- Na6ZnBr8 [Fm-3m]: ML-r²SCAN hole mass 3.20 m_e
- La6Dy4Cd3S6 [P-3m1]: ML-r2SCAN+rVV10 plasma frequency 2.32 eV
- amorphous In50Mo33Zn10P7 oxide: ML-r2SCAN+rVV10 (remark: a learned potential made the glass) Young's modulus 73 GPa
- GaAs0.6875Sb0.3125/AlAs0.6875Sb0.3125 heterostructure grown on Al0.875Ga0.125As(001): ML-HSE06 + SOC (remark: this method failed a lab check) electron barrier from the first layer into the second -0.03 eV
- amorphous As13Ge26S61: an ML model of a learned potential density 2.78 g/cm³
- CsN3O4 [Pca21, orthorhombic]: ML-r²SCAN energy of formation -0.53 eV per atom
- orthorhombic Sb2Se3(100) grown on monoclinic LuNbO4(110): ML-r2SCAN+rVV10 (remark: this method failed a lab check) work of separation 0.47 J/m²
- ordered Mg0.8Cd0.2S [I-4, tetragonal], neutral sulfur vacancy defect, sulfur chemical potential at its upper limit: ML-r²SCAN defect formation energy 3.87 eV
- NaSbO3/LaScO3 heterostructure grown on PrScO3(001): an ML model of a dielectric-dependent hybrid + SOC (remark: this method failed a lab check) hole barrier from the first layer into the second -0.52 eV
- Y3Ni8Rh [R3m, rhombohedral], nickel vacancy diffusion, path: the easiest: ML-r2SCAN on a learned potential's paths migration barrier 1.09 eV
- Sr6Sb3P [P21/c], (10-1) surface, from the bulk band edges: ML-r2SCAN+rVV10 ionization potential 3.42 eV
- K2PbZrSe4 [P2/m, monoclinic]: ML-r2SCAN+rVV10 hole mass 0.42 m_e
- SrAlGeF [P4/nmm]: ML-r2SCAN, quasi-harmonic to first order mean linear thermal expansion at 300 K by r2SCAN 15.0 10⁻⁶/K
- WN [P-6m2, hexagonal]: ML-PBEsol resistivity at 300 K 16.8 μΩ cm
- CsPb2ScO6 [R3, rhombohedral]: ML-r²SCAN hole mass 6.0 m_e
- AgGe2AsSe4 [I-42m, tetragonal], neutral germanium vacancy defect, germanium chemical potential at its upper limit: ML-r2SCAN+rVV10 defect formation energy 0.02 eV